Estimates from a network trained on simulations for materials that may not exist

When a (100) slab of Ba3 N1 O4 P1 in P2₁/c, #14 is calculated with ML-DFT-r2SCAN, the height of occupied surface states above the valence-band maximum (VBM) is 0.195 eV.

When H30 N12 O8 Si26 in P-1, #2 is calculated with ML-r2SCAN+rVV10 shifted to the HSE06 gap, the real part of the complex refractive index at 589 nm is 1.84.

We ran ML-DFT-r2SCAN on Co3 Ga1 Mn2 in P-3m1, #164 and found that its lowest plasmon energy is 16.2 eV.

We ran ML-DFT-r2SCAN on Ge2 S14 Y6 Zn1 in P3, #143 and found that its C44 is 40.3 GPa.

When Ge1 In2 N2 Sn1 Sr4 in P-31m, #162 is calculated with ML-r2SCAN+rVV10, the C13 is 27 GPa.

When SrFe4CuW2 in P4/mmm is calculated with ML-DFT-r2SCAN, the reflectivity at the dip wavelength is 50.4 %.

We ran ML-r2SCAN+rVV10 on LiZr2Te4 in P2/m and found that its cohesive energy is 4.46 eV/atom.

We ran ML-r2SCAN+rVV10 on the (010) surface of AlH3 in C2/m and found that its predicted Eg(surface) is 3.92 eV.

When Al2 Ir2 Mn1 Ni1 Ti2 in P-4m2, #115 is calculated with ML-DFT-r2SCAN, the spin polarization ratio at the Fermi level is -10 %.

When N4 Pd3 Sc1 Sr2 in P-4m2, #115 is calculated with ML-DFT-r2SCAN, the wavelength of the dip in reflectivity is 543 nm.

We ran ML-DFT-r2SCAN on F6 Mo1 Zn1 in R-3, #148 (at 300 kelvin) and found that its anharmonic phonon linewidth as a percentage of phonon frequency (weighted by heat capacity) is 5.58.

We ran ML-DFT-r2SCAN on Sc14 Y1 Zr1 in P4/mmm, #123 and found that its dielectric loss factor ε″ at 633 nm wavelength is 13.0.

When Ca1 Cd3 Cs3 F18 Ni2 in I-4m2, #119 is calculated with ML-DFT-HSE06, the predicted smallest valence-to-conduction band separation at the same k-point is 1.80 eV.

When a vacant O site (VO) in Ge2 O4 W1 in C2/c, #15 (at the chemical potential limit most favorable to the defect) is calculated with ML-r2SCAN with HSE06 band edges (remark: further charges may be stable), the defect formation energy ΔHD,q (q = +2, EF = EV) is 0.61 eV.

When a (10-10) slab of Be1 Ge1 N2 in R3m, #160 (from the bulk band edges) is calculated with ML-DFT-HSE06, the electron affinity χ is 2.59 eV.

When Cu3 Pt1 Ti1 in Cmcm, #63 is calculated with ML-DFT-r2SCAN, the average interband contribution to Im(ε) in the 800–2500 nm range is 32.0.